Estimated by a model fitted to DFT

Compound	Symmetry	System	Method	Remark	Result
anatase TiO2	I41/amd	complex of lanthanum on the titanium site and interstitial hydrogen	surrogate HSE06	-	binding energy (positive if they attract) (La_Ti(+1) + H_i(+1) → La_Ti–H_i(+2)) -0.01 eV
diamond-cubic Ge	Fd-3m	complex of As in place of one Ge atom and a Ni atom at an interstitial site	ML-predicted HSE06	-	binding energy (positive if they attract) (Fermi level at mid-gap) -0.01 eV
beta-Ga2O3	-	Fe on the Ga sublattice adjacent to a single Mo atom replacing Ga	ML-predicted HSE06	shallow levels aren't counted	ε(+2/+1) − E_V 2.14 eV
α-quartz SiO2	-	nearest-neighbor pair of an O vacancy and substitutional Sn on the Si sublattice	estimated HSE06	-	binding energy for all-neutral constituents 1.89 eV
InGaZnO4	P2/m	complex of a Nb atom occupying a Ga site and an O interstitial, an ordered alloy	surrogate HSE06	-	pair binding energy (Nb_Ga(+2) + O_i(-2) → Nb_Ga–O_i(0)) 2.28 eV
diamond	-	beryllium in place of one carbon atom next to a Se_C substitution	surrogate HSE06	shallow levels aren't counted	transition level above valence band (0/-1) 4.44 eV
In0.5Ga0.5As, with In and Ga in alternate (001) planes (the real alloy is mostly random)	-	vacancy on the Ga sublattice adjacent to the W_In substitutional defect	ML-predicted HSE06	-	binding energy (positive if they attract) (W_In(+1) + v_Ga(-1) → W_In–v_Ga(0)) 1.52 eV
wurtzite AlN	-	Sc_Al-Ta_Al pair	estimated HSE06	-	binding energy of the +1 complex 0.28 eV
4H-SiC	P63mc	O occupying one C site next to the Cl_C substitutional defect	ML-predicted HSE06	shallow levels aren't counted	0/-1 thermodynamic level (from VBM) 2.83 eV
h-BN	P63/mmc	nearest-neighbor pair of an extra, interstitial hydrogen atom and a gallium atom occupying a boron site	surrogate HSE06	-	neutral complex dissociation energy 1.07 eV
α-quartz GeO2	-	Ag on Ge's site next to a vacancy of Ge	estimated HSE06	shallow levels aren't counted	ε(-1/-2) referenced to the valence band edge 3.5 eV
TiSi2	-	Mg_Ti–V_Ti pair, C54	estimated r2SCAN	-	kinetic barrier to long-range diffusion 3.77 eV